Estimated by a model fitted to DFT

Formula, Symmetry, Case, Theory, Remark, Result
polar orthorhombic HfO2, -, Lu_Hf substitutional defect immediately neighbouring a single C atom replacing O, estimated HSE06, -, binding energy of the neutral pair 2.88 eV
monoclinic Ga2O3, -, molybdenum at a gallium site next to a Re_Ga substitution, surrogate HSE06, shallow levels aren't counted, transition level below conduction band (+1/0) 0.61 eV
CaF2, Fm-3m, "mobile interstitial Cr, q = +3, fluorite-type", surrogate r2SCAN, -, energy barrier for diffusion (excluding formation) 2.39 eV
2H-MoS2, -, one Zr atom in place of a host Mo atom adjacent to Ta occupying one Mo site, estimated HSE06, -, binding energy of the complex formed via Ta_Mo(-1) + Zr_Mo(-2) + 2 h⁺ → Ta_Mo–Zr_Mo(-1) -0.16 eV
ZnSe, -, "mobile interstitial Ba in the +2 charge state, zinc-blende", ML-predicted r2SCAN, -, diffusion barrier 1.14 eV
corundum (Al2O3), -, sulfur in place of one oxygen atom beside calcium at an aluminum site, estimated HSE06, shallow levels aren't counted, +1/0 charge-state transition energy above the VBM 2.27 eV
C, -, "-1 state of F substituting C and migrating via a C vacancy, diamond-cubic", surrogate HSE06, -, migration barrier 5.62 eV
zinc-blende ZnS, -, "substitutional W on the Zn sublattice diffusing with a Zn vacancy, q = 0", ML-predicted HSE06, -, migration enthalpy 2 eV
SiC, F-43m, "Ni migration by the vacancy mechanism, 3C, on C's site, paired with a vacancy of C, charge 0", ML-estimated r2SCAN, -, migration barrier 5.04 eV
zinc-blende InP, -, Nb in interstitial configuration [+1], ML-estimated r2SCAN, -, diffusion barrier 1.2 eV
bixbyite In2O3, Ia-3, P_O-O_i pair, estimated HSE06, -, fixed-charge binding energy (q = +5) 2.02 eV
m-ZrO2, -, S at a site normally held by O as a nearest neighbour of Ta at a site normally held by Zr, surrogate HSE06, -, charge-conserving binding energy for S_O(0) + Ta_Zr(0) → S_O–Ta_Zr(0) 0.28 eV